Estimated by a model fitted to DFT

Within ML-r2SCAN+rVV10, LaCd(100) [Pm-3m] on top of Y4C5(110) [Pbam] is found to have a W_sep of 1.82 J/m^2.

Nb(100) [Im-3m] on top of TaN(11-20) [P-62m] was studied in ML-r2SCAN+rVV10, where its W_sep equals 3.9 J/m^2.

Co(0001) [P63/mmc] on top of SiTe2(0001) [P-3m1] was studied in ML-r2SCAN+rVV10, where its W_sep equals 1.92 J/m^2.

FeS2(100) [Pa-3] on top of CdP2(100) [Pna21] was studied in ML-r2SCAN+rVV10, where its W_sep equals 1.05 J/m^2.

Within ML-r2SCAN+rVV10, FeNi(001) [P4/mmm] on top of Cr3C2(101) [Pnma] is found to have a W_sep of 4.97 J/m^2.

Within ML-r2SCAN+rVV10, P6/mmm YB2(10-11) on I4/mmm OsAl2(001) (remark: this method failed a lab check: work of separation) is found to have a W_sep of 2.52 J/m^2.

Within ML-r2SCAN+rVV10, Ta2N(0001) [P-31m] on top of TiGa3(001) [I4/mmm] is found to have a W_sep of 4.65 J/m^2.

Within ML-r2SCAN+rVV10, RbHoSe2(10-14) [R-3m] on top of MgB4(101) [Pnma] is found to have a W_sep of 1.37 J/m^2.

Within ML-r2SCAN+rVV10, YbIn(100) [Pm-3m] on top of SrCN2(01-12) [R-3m] (remark: this method failed a lab check: work of separation) is found to have a W_sep of 0.78 J/m^2.

Ce(111) on top of LiF(001) (rock salt type) was studied in ML-r2SCAN+rVV10 (remark: this method failed a lab check: a work of adhesion's change between two substrates), where its W_sep equals 0.49 J/m^2.

LaRu2(100) [Fd-3m] on top of NaH(100) [Fm-3m] was studied in ML-r2SCAN+rVV10 (remark: this method failed a lab check: work of separation), where its W_sep equals 1.12 J/m^2.

Within ML-r2SCAN+rVV10, P42/mnm IrO2(101) on P21212 Pd7Se4(010) is found to have a W_sep of 1.67 J/m^2.

PbTiO3(100) [P4mm] on top of YNiSb(100) [F-43m] was studied in ML-r2SCAN+rVV10, where its W_sep equals 1.64 J/m^2.

VTc(111) [Pm-3m] on top of CuAl(001) [C2/m] was studied in ML-r2SCAN+rVV10, where its W_sep equals 4.54 J/m^2.

Within ML-r2SCAN+rVV10, Si(100) [Fd-3m] on top of Ga2O3(01-12) [R-3c] is found to have a W_sep of 2.1 J/m^2.

Within ML-r2SCAN+rVV10, Pm-3m SrHg(100) on Pm-3m TlCl(100) (remark: this method failed a lab check: work of separation) is found to have a W_sep of 0.55 J/m^2.

Pt(001) on top of AlN(10−10) (wurtzite type) was studied in ML-r2SCAN+rVV10 (remark: this method failed its lab check), where its W_sep equals 3.04 J/m^2.

ZrO2(110) [P21/c] on top of MgPdF6(11-20) [R-3] was studied in ML-r2SCAN+rVV10, where its W_sep equals 1.31 J/m^2.

Fm-3m TbAs(100) on Pbca ZnAs(010) was studied in ML-r2SCAN+rVV10 (remark: this method failed a lab check: work of separation), where its W_sep equals 0.87 J/m^2.

Within ML-r2SCAN+rVV10, Cu3Al(021) [Pmmn] on top of K(110) [Im-3m] is found to have a W_sep of 1.13 J/m^2.

Within ML-r2SCAN+rVV10, Im-3m V(111) on Fm-3m Co(111) is found to have a W_sep of 4.68 J/m^2.

Within ML-r2SCAN+rVV10, SrBiO3(011) [P21/c] on top of Ba4Ta2O9(0001) [P63/m] is found to have a W_sep of 1.15 J/m^2.

Within ML-r2SCAN+rVV10, P63/mmc Tc(10-11) on Fd-3m LaPt2(111) is found to have a W_sep of 3.65 J/m^2.

R-3m Bi4Se3(0001) on I4/mmm Ba4As2O(110) was studied in ML-r2SCAN+rVV10 (remark: this method failed a lab check: work of separation), where its W_sep equals 0.47 J/m^2.